Surrogate-model predictions for possibly hypothetical materials (not calculations).

[ML-r²SCAN with HSE06's shift] amorphous W78Nb22 oxide (remark: a learned potential made the glass; this method failed a lab check): estimated Tauc gap energy E_T = 3.95 eV
[ML-r²SCAN with HSE06's shift] amorphous Ta0.63Zr0.31Hf0.06O2.31 (remark: a learned potential made the glass; this method failed a lab check): estimated Tauc gap energy E_T = 4.75 eV
[ML-r²SCAN with HSE06's shift] amorphous Ta0.53Al0.31Hf0.16O2.11 (remark: a learned potential made the glass; this method failed a lab check): estimated Tauc gap energy E_T = 4.86 eV
[ML-r²SCAN with HSE06's shift] amorphous Se0.46Ge0.27Te0.27 (remark: a learned potential made the glass; this method failed a lab check): estimated Tauc gap energy E_T = 1.11 eV
[ML-r²SCAN with HSE06's shift] amorphous Ge42Al39P19 oxide (remark: a learned potential made the glass; this method failed a lab check): estimated Tauc gap energy E_T = 5.09 eV
[ML-r²SCAN with HSE06's shift] amorphous tungsten oxynitride (N/(N+O) = 0.09) (remark: a learned potential made the glass; this method failed a lab check): estimated Tauc gap energy E_T = 3.65 eV
[ML-r²SCAN with HSE06's shift] amorphous silicon zirconium oxynitride (Zr/(Si+Zr) = 0.16, N/(N+O) = 0.32) (remark: a learned potential made the glass; this method failed a lab check): estimated Tauc gap energy E_T = 4.10 eV
[ML-r²SCAN with HSE06's shift] amorphous Zr8Se39Si53 (remark: a learned potential made the glass; this method failed a lab check): estimated Tauc gap energy E_T = 1.72 eV
[ML-r²SCAN with HSE06's shift] amorphous Si3Se79Te18 (remark: a learned potential made the glass; this method failed a lab check): estimated Tauc gap energy E_T = 1.08 eV
[ML-r²SCAN with HSE06's shift] amorphous Sb13Se44S43 (remark: a learned potential made the glass; this method failed a lab check): estimated Tauc gap energy E_T = 1.53 eV
[ML-r²SCAN with HSE06's shift] amorphous P0.38Si0.36Zr0.26O2.19 (remark: a learned potential made the glass; this method failed a lab check): estimated Tauc gap energy E_T = 5.92 eV
[ML-r²SCAN with HSE06's shift] amorphous aluminum lanthanum boron oxynitride (La/(Al+La+B) = 0.22, B/(Al+La+B) = 0.18, N/(N+O) = 0.42) (remark: a learned potential made the glass; this method failed a lab check): estimated Tauc gap energy E_T = 4.35 eV
[ML-r²SCAN with HSE06's shift] amorphous P0.39Ga0.31Se0.22Te0.08 (remark: a learned potential made the glass; this method failed a lab check): estimated Tauc gap energy E_T = 1.48 eV
[ML-r²SCAN with HSE06's shift] amorphous S0.77Zr0.23 (remark: a learned potential made the glass; this method failed a lab check): estimated Tauc gap energy E_T = 2.21 eV
[ML-r²SCAN with HSE06's shift] amorphous Ta0.4Nb0.35La0.25O2.25 (remark: a learned potential made the glass; this method failed a lab check): estimated Tauc gap energy E_T = 4.52 eV
[ML-r²SCAN with HSE06's shift] amorphous silicon lanthanum aluminum oxynitride (La/(Si+La+Al) = 0.32, Al/(Si+La+Al) = 0.04, N/(N+O) = 0.37) (remark: a learned potential made the glass; this method failed a lab check): estimated Tauc gap energy E_T = 4.64 eV